| Compound | Symmetry | Method | Conduction-band effective mass parallel to the ab plane [m0] |
|---|---|---|---|
| ordered KLiS₀.₅Se₀.₅ | P4mm | ML-r2SCAN+rVV10 | 0.35 |
| RaMgSn2F12 | R-3 | ML-DFT-r2SCAN | 0.63 |
| MgHgGe2As4 | I-4 | ML-r2SCAN+rVV10 | 0.045 |
| KAuTeO6 | P312 | ML-r2SCAN+U | 3.0 |
| Na₄TeO₅ | I4 | ML-DFT-r2SCAN | 0.50 |
| Rb₂PrTe₂I | P3̄m1 | ML-r2SCAN+rVV10 | 0.48 |
| NaFrTc₂O₈ | P3̄m1 | ML-DFT-r2SCAN | 5.4 |
| Cs₄BaSn₃Se₉ | R3 | ML-r2SCAN+rVV10 | 0.50 |
| BaTmScO₆ | P3̄1c | ML-DFT-r2SCAN | 3.4 |
| LiNa₂BN₂ | I4/mmm | ML-DFT-r2SCAN | 0.46 |
| NaPuWO₄(MnO₄) | I4̄ | ML-DFT-r2SCAN | 4.1 |
| Cs₃ClBr₂ | P3̄m1 | ML-r2SCAN+rVV10 | 0.41 |
| K₆BTe₃I₁₂Br₉ | I4/mmm | ML-r2SCAN+rVV10 | 0.44 |
| RbCeSe₂ | R3̄m | ML-r2SCAN+rVV10 | 13.2 |
| NiCr₃(OH)₆Br₂ | R3̄m | ML-r2SCAN+U | 6.3 |
| NaSn2AcS4 | I4/mmm | ML-r2SCAN+rVV10 | 0.154 |
| SrBe2As2 | I4/mmm | ML-DFT-r2SCAN | 0.31 |
| NaZn₄Sb₃O₁₂ | R3 | ML-DFT-r2SCAN | 0.283 |
| FrCdCl₃ | P3₂ | ML-r2SCAN+rVV10 | 0.39 |
| Cs₂NaTiAl₂H₁₂ | R3̄m | ML-r2SCAN+U | 2.13 |
| (AuH₆N₃)(SnF₄) | R3m | ML-r2SCAN+rVV10 | 0.64 |
| BaP₂S₈ | P4̄n2 | ML-r2SCAN+rVV10 | 2.20 |
| ScBiSe₃ | R3m | ML-r2SCAN+rVV10 | 0.65 |
| Rb₃Re₂NI₁₀ | I4/mmm | ML-r2SCAN+rVV10 | 1.90 |
| LiMg₄S₄Cl | I4/mmm | ML-r2SCAN+rVV10 | 0.38 |
| Ba₄Mg₃F₁₄ | P6̄2m | ML-DFT-r2SCAN | 0.60 |
| KTlI₄ | I4mm | ML-r2SCAN+rVV10 | 0.42 |
| TiAl₂InMoF₁₅ | P3₁21 | ML-r2SCAN+U | 37 |
| CuWF₆ | R3̄ | ML-r2SCAN+U | 6.0 |
| BaMn5SnSb3O18 | P-421m | ML-r2SCAN+U | 1.91 |
| ordered Mg₁.₅Cd₀.₅In₂Te₄S | P3̄m1 | ML-r2SCAN+rVV10 | 0.156 |
| LuAsGe₂O₈ | I4̄m2 | ML-DFT-r2SCAN | 0.37 |